SrPa2Se6 [P-31m] | ML-r²SCAN+rVV10 | hole mass: 1.45 m_e
a-As39Se18Te43 | ML-r²SCAN+D3 (remark: a learned potential made the glass) | predicted gap without tail states: 1.14 eV
Ba8Mn8O23 [#8] | ML-r²SCAN+U | formation energy: -2.55 eV/atom
HfSc2TiSe3S6 [#2] | ML-r²SCAN+rVV10 | bulk modulus: 42.5 GPa